Estimates for ideal, clean interfaces

ML-predicted r2SCAN+rVV10 predicts that a TaB (010)/cubic La$_2$O$_3$ (110) stack (remark: this method failed a lab check: work of separation) has an ideal work of separation of 1.79 J/m^2.